Compound  Method  Remark  Density [g/cm³]
amorphous Co75B14Fe9Cr2  ML-r²SCAN  a learned potential made the glass  8.38
amorphous Zr62Ti38 alloy (at.%)  ML-r²SCAN  a learned potential made the glass  5.89